Estimates from a network trained on simulations (not calculations)

Within ML-r2SCAN, Au8 In2 Pt1 in C2/m, #12 is found to have a ρλ along the worst axis of 13.6 ×10⁻¹⁶ Ω m².
Within ML-r2SCAN, BaMg4Au2 in P42/mnm is found to have a ρλ along the worst axis of 22.6 ×10⁻¹⁶ Ω m².
Within ML-r2SCAN, Co3 Fe1 Ni4 in P4/mmm, #123 is found to have a ρλ along the worst axis of 9.1 ×10⁻¹⁶ Ω m².
Within ML-r2SCAN, Ga4 Pb1 Rh5 in P4/mmm, #123 is found to have a ρλ along the worst axis of 25.0 ×10⁻¹⁶ Ω m².